Machine-learning estimates, not calculations

HfO2, interstitial Ba in charge state +2, polar orthorhombic / ML-r2SCAN / migration enthalpy 2.13 eV
4H-SiC (P63mc), single S atom replacing C adjacent to the Ga-on-C substitution / estimated HSE06 (remark: shallow levels aren't counted) / +2/+1 level below the conduction band minimum 2.67 eV